Values estimated by a neural network for possibly hypothetical materials (not simulated directly):

Formula & Space group & Case & Functional & Remark & Result \\
\hline
AgBSe2 & C2/m & - & ML-r2SCAN+rVV10 & - & bulk modulus 23.7 GPa \\
a-Si-Ti-La-O-N (cation ratio Si:Ti:La = 84:9:7, N/(N+O) = 0.31) & - & - & an ML model of a learned potential & - & density 2.93 g/cm³ \\
triclinic Y2GeTe2Se2 & P1, #1 & Sb atom occupying a Ge lattice site, in the growth that favours it most & ML-r2SCAN+rVV10 with HSE06 band edges & further charges may be stable & formation energy with Fermi level in mid gap 0.51 eV \\
Cr8PaTiSn7As7O48 & P1 & - & ML-r2SCAN+U & - & formation energy -2.01 eV per atom \\
orthorhombic TaMn2Sb4 & Immm, #71 & Mn_Ta + Ta_Mn antisite pair, charge: 0 & ML-r2SCAN meta-GGA & - & energy to exchange two nearby atoms 0.95 eV \\
LaPd2Zn5 & Immm & - & ML-r2SCAN meta-GGA & - & shear modulus 20.8 GPa \\
cubic Pr2Ti5AlGe3 & Fd-3m, #227 & (100)-oriented surface & ML-r2SCAN meta-GGA & - & surface energy 1.37 J/m² \\
tetragonal In3AlS6 & I41/amd, #141 & (100)-oriented surface, from the bulk band edges & ML-r2SCAN+rVV10 & - & ionization energy 6.44 eV \\